# Values estimated by a neural network for real and hypothetical materials

| Compound | Symmetry | Case | Theory | Ionization energy [eV] |
|---|---|---|---|---|
| TiGeO₄ | Cmmm | (131) face | ML-r²SCAN | 7.69 |